ML estimates for known or invented materials (not calculations)

[ML-DFT (r2SCAN)] Zr8Sn2Te (C2/m): localized surface plasmon resonance quality factor −ε_1/ε_2 at 633 nm = 0.03
[ML-DFT (r2SCAN)] Ta2NbAl (P4/mmm): ε_2^inter(0.75 eV) = 41.8
[ML-r2SCAN+rVV10 shifted to the HSE06 gap] PbH2SCl2 (Cmc21): n(0) = 2.03
[ML-DFT (r2SCAN)] BaRaTlF7 (P21): electronic polarizability = 13.6 Å³ per formula unit
[ML-DFT (r2SCAN)] TaNbIr6 (P4/mmm): ε_2^inter(2 eV) = 32.0
[ML-r2SCAN+SOC] C13H9AlBCl6N (P-1): spin-splitting strength α in the conduction band = 0.0000 eV Å
[ML-r2SCAN+rVV10] Cs8Lu8Zn7HgTe24 (P-1): maximum ω_LO(Γ) = 201 cm⁻¹
[ML-r2SCANh] Zn12GaS4O9 (P-43m): V/N = 14.0 Å3/atom